Within ML-r2SCAN+rVV10 with HSE06 band edges, an aluminum (100) contact to monolayer bismuth selenide (remark: this method failed a lab check) is found to have an n-type barrier height of -0.8 eV. Within ML-r2SCAN+rVV10 with HSE06 band edges, monolayer GaSe on W(111) (remark: this method failed a lab check) is found to have an n-type barrier height of 1.6 eV. Within ML-r2SCAN+rVV10 with HSE06 band edges, monolayer Bi2Se3 on HfSiS (remark: this method failed a lab check) is found to have an n-type barrier height of -0.6 eV. a palladium (111) contact to monolayer α-In2Se3 (octahedral indium down) was studied in ML-r2SCAN+rVV10 with HSE06 band edges (remark: this method failed a lab check), where its n-type barrier height equals -0.2 eV. Within ML-r2SCAN+rVV10 with HSE06 band edges, monolayer MoSi2N4 on Pt3Sn(111) (remark: this method failed a lab check) is found to have an n-type barrier height of 0.9 eV. Within ML-r2SCAN+rVV10 with HSE06 band edges, a platinum ditelluride contact to monolayer molybdenum ditelluride (remark: this method failed a lab check) is found to have an n-type barrier height of 0.6 eV. Within ML-r2SCAN+rVV10 with HSE06 band edges, monolayer GaS on Pb(110) (remark: this method failed a lab check) is found to have an n-type barrier height of 0.4 eV. monolayer PbI2 on TiSe2 was studied in ML-r2SCAN+rVV10 with HSE06 band edges (remark: this method failed a lab check), where its n-type barrier height equals 1.3 eV. Within ML-r2SCAN+rVV10 with HSE06 band edges, an antimony (01-12) contact to monolayer bismuth oxybromide (remark: this method failed a lab check) is found to have an n-type barrier height of -0.3 eV. a bismuth (01-12) contact to monolayer phosphorene was studied in ML-r2SCAN+rVV10 with HSE06 band edges (remark: this method failed a lab check), where its n-type barrier height equals 0.5 eV. Within ML-r2SCAN+rVV10 with HSE06 band edges, monolayer α-In2Se3 (tetrahedral In down) on Re(0001) (remark: this method failed a lab check) is found to have an n-type barrier height of 0.1 eV. monolayer BiOBr on Rh(111) was studied in ML-r2SCAN+rVV10 with HSE06 band edges (remark: this method failed a lab check), where its n-type barrier height equals -0.3 eV. a cadmium (10-10) contact to monolayer MoSi2N4 was studied in ML-r2SCAN+rVV10 with HSE06 band edges (remark: this method failed a lab check), where its n-type barrier height equals 0.3 eV. Within ML-r2SCAN+rVV10 with HSE06 band edges, monolayer InSe on Ir(111) (remark: this method failed a lab check) is found to have an n-type barrier height of 0.6 eV. Within ML-r2SCAN+rVV10 with HSE06 band edges, a rhenium (0001) contact to monolayer germanium selenide (remark: this method failed a lab check) is found to have an n-type barrier height of 0.9 eV. monolayer SnS2 on TaSe2 was studied in ML-r2SCAN+rVV10 with HSE06 band edges (remark: this method failed a lab check), where its n-type barrier height equals 0.7 eV. Within ML-r2SCAN+rVV10 with HSE06 band edges, a gold (111) contact to monolayer bismuth telluride (remark: this method failed a lab check) is found to have an n-type barrier height of -0.6 eV. Within ML-r2SCAN+rVV10 with HSE06 band edges, a tantalum carbide (100) contact to monolayer MoSSe (Se side down) (remark: this method failed a lab check) is found to have an n-type barrier height of 0.4 eV. Within ML-r2SCAN+rVV10 with HSE06 band edges, monolayer WS2 on In(101) (remark: this method failed a lab check) is found to have an n-type barrier height of 0.3 eV. Within ML-r2SCAN+rVV10 with HSE06 band edges, monolayer antimonene on NbN(100) (remark: this method failed a lab check) is found to have an n-type barrier height of 0.5 eV. monolayer SnS2 on AuIn2(111) was studied in ML-r2SCAN+rVV10 with HSE06 band edges (remark: this method failed a lab check), where its n-type barrier height equals 0.2 eV. a tantalum nitride (100) contact to monolayer lead iodide was studied in ML-r2SCAN+rVV10 with HSE06 band edges (remark: this method failed a lab check), where its n-type barrier height equals 0.5 eV. a ruthenium (0001) contact to monolayer tungsten disulfide was studied in ML-r2SCAN+rVV10 with HSE06 band edges (remark: this method failed a lab check), where its n-type barrier height equals 0.8 eV. Within ML-r2SCAN+rVV10 with HSE06 band edges, a ruthenium (11-20) contact to monolayer bismuth oxychloride (remark: this method failed a lab check) is found to have an n-type barrier height of -0.3 eV.